Neither calculated nor measured, every value below is a machine-learned model's estimate of what the named method would find. Some random noise has been added.

For CuAu(101) bonded to YB6(111) (calcium hexaboride structure) with 3.5e14 chlorine atoms per square centimetre in between (remark: this method has passed no lab check, and failed one on pairs that react), we find the surrogate r2SCAN+rVV10 interfacial work of separation to be about 0.4 J m⁻².
We consider the Bi(0001)/HfO2(110) (polar orthorhombic hafnia structure) boundary decorated with 1.2e15 fluorine atoms per square centimetre (remark: not checked against measurements), for which the surrogate r2SCAN work of adhesion (energy per area to part the interface into relaxed surfaces, leaving the impurity where the energy is lower) is 1.4 J m⁻².
Question: For Os(0001) deposited over sulfur at a coverage of 2/3 ML on TaN(10-11) (ε-TaN structure) (remark: this method has passed no lab check, and failed one on pairs that react), what is the relaxed film-substrate work of separation in surrogate r2SCAN+rVV10? Answer: about 2.3 J m⁻².
With the surrogate r2SCAN+rVV10 functional, the separation energy per unit area (after relaxation, impurity kept on the side that minimizes the energy) for Ir(001) bonded to NaF(001) (rock salt structure) with a sheet density of 9.6e14 phosphorus atoms per cm² in between (remark: this method failed a lab check: a work of adhesion's change between two substrates) works out to 0.34 J m⁻².
Density functional theory with surrogate r2SCAN puts the work of separation (relaxed, with the impurity staying on whichever surface gives the lower energy) for the Re(0001)/YVO4(100) (zircon structure) interface after the addition of 0.43 ML of carbon (remark: not checked against measurements) at 0.59 J m⁻².
Note on a layer of Ta(110) on a substrate of YOF(0001) (rhombohedral oxyfluoride structure) with nitrogen impurities at 8.1e14 cm⁻² sandwiched between them (remark: not checked against measurements): work of separation after relaxation with surrogate r2SCAN is 0.4 J m⁻².
Surrogate r2SCAN+rVV10 relaxed work of adhesion for NiAl(110) on BeAl2O4(100) (olivine structure) with 0.69 ML of sulfur between them (remark: this method failed a lab check: a work of adhesion's change between two substrates): 0.65 J m⁻².
In this work, the relaxed work of separation (impurity left on the energetically preferred surface) for the Co(0001)/SrO-terminated SrTiO3(001) (cubic perovskite structure) boundary decorated with 4.0e14 atoms/cm² of titanium (remark: this method failed a lab check: a work of adhesion's change between two substrates) at the surrogate r2SCAN+rVV10 level is about 1.7 J m⁻².
This section concerns Ta(110) in contact with ZrN(001) (rock salt structure) across an interface containing aluminum at a dose of 1.3e15 cm^-2 (remark: this method has passed no lab check, and failed one on pairs that react), whose relaxed work of separation in surrogate r2SCAN+rVV10 is about 2.2 J m⁻².
Turning to YTaO4(010) (M′-fergusonite structure) covered first with magnesium at 9.3 atoms per nm² and then with Cu(111) (remark: this method failed a lab check: a work of adhesion's change between two substrates), the surrogate r2SCAN+rVV10 work of separation (relaxed, with the impurity staying on whichever surface gives the lower energy) amounts to 1.1 J m⁻².
Note that the surrogate r2SCAN work of separation after relaxation for Na(110) in contact with TiO2-terminated SrTiO3(001) (cubic perovskite structure) across an interface containing sulfur at 1.56 monolayer coverage (remark: not checked against measurements) is 0.5 J m⁻².
With surrogate r2SCAN+rVV10, the relaxed work of separation (cost per unit area of detaching the film, with the impurity on the more favourable face) for the Rh(001)/ScPO4(100) (zircon structure) interface after the addition of magnesium at 12.3 atoms per nm² (remark: this method failed a lab check: a work of adhesion's change between two substrates) is 1.0 J m⁻².
Q: What is the surrogate r2SCAN+rVV10 work of adhesion (energy per area to part the interface into relaxed surfaces, leaving the impurity where the energy is lower) for the Cu3Au(111)/IrO2(110) (rutile structure) interface after the addition of sulfur at 0.35 monolayer coverage (remark: this method has passed no lab check, and failed one on pairs that react)? A: 1.0 J m⁻².
The predicted relaxed separation work for the Fe(110)/Pd-terminated PdCoO2(0001) (delafossite structure) boundary decorated with hydrogen at a dose of 4.4e14 cm^-2 (remark: this method has passed no lab check, and failed one on pairs that react), using surrogate r2SCAN+rVV10, is about 4.8 J m⁻².
System: the Bi(0001)/V-terminated V2AlC(0001) (211 MAX structure) boundary decorated with 2.00 ML of chromium (remark: this method has passed no lab check, and failed one on pairs that react); functional: surrogate r2SCAN+rVV10; separation energy per unit area (after relaxation, impurity kept on the side that minimizes the energy): 2.65 J m⁻².
Within surrogate r2SCAN, the work of separation (relaxed, with the impurity staying on whichever surface gives the lower energy) for Pt(001) on SrF2(111) (fluorite structure) with 1.00 ML of boron between them (remark: not checked against measurements) comes to about 0.1 J m⁻².
We consider the NiAl(110)/Hf-terminated SrHfO3(101) (orthorhombic perovskite structure) junction incorporating an amount of phosphorus equivalent to 0.08 ML (remark: this method failed a lab check: a work of adhesion's change between two substrates), for which the surrogate r2SCAN+rVV10 relaxed work of separation is 1.22 J m⁻².
We consider Pd(111) in contact with PtCoO2(11-20) (delafossite structure) across an interface containing zirconium at a coverage of 0.83 ML (remark: not checked against measurements), for which the surrogate r2SCAN relaxed separation energy per unit area is 4.5 J m⁻².
